Machine-learning estimates, not calculations

We ran estimated r2SCAN+rVV10 on trigonal La₂O₂S (0001) on tetragonal LiOH (001) and found that its ideal work of separation (W_sep) is 0.72 J/m2.
We ran estimated r2SCAN+rVV10 on P42/n Nb3Si(100) on Pbca HfO2(010) (remark: this method failed a lab check: work of separation) and found that its ideal work of separation (W_sep) is 2.8 J/m2.